Estimated by a model fitted to DFT

ML-predicted r²SCAN gives interstitial tungsten (Wᵢ) diffusion in GaAs [F4̄3m] (zinc-blende, q = 0) a migration barrier of 1.35 eV.